Values estimated by a neural network for possibly hypothetical materials:

When CuNiRh$_2$Te$_4$ (space group I$\bar{4}$2m) is calculated with ML-r2SCAN+rVV10 (remark: without LO-TO splitting), the top optical phonon is 217 cm⁻¹.
We ran ML-DFT (r2SCAN) on Cd$_2$Zn$_5$FeSnS$_9$ (space group Cm) and found that its electronic permittivity by r2SCAN is 6.6.